Machine-learning estimates, not calculations

Task: estimate the ML-estimated HSE06 result for Nb on Hf's site next to interstitial Cr in monoclinic HfO2 (P21/c).
Answer: binding energy (positive if they attract) (between neutral defects) 0.51 eV

Task: estimate the surrogate HSE06 result for a carbon substitutional adjacent to an interstitial manganese atom (C_{Si}–Mn_{i}) in diamond cubic silicon (remark: shallow levels aren't counted).
Answer: transition level above valence band (+2/+1) 0.25 eV

Task: estimate the ML-estimated HSE06 result for silicon-vacancy-assisted migration of silicon-site lithium in silicon carbide (SiC) (P63mc) (4H, singly positive).
Answer: migration barrier 4.62 eV

Q: What does ML-predicted HSE06 give for a lutetium dopant on a zirconium site adjacent to an oxygen interstitial (Lu_{Zr}–O_{i}) in HZO (HfZrO4) (Pc) (ordered alloy phase)?
A: The binding energy (positive if they attract) (Lu_Zr(0) + O_i(+2) → Lu_Zr–O_i(+2)) is 0.66 eV.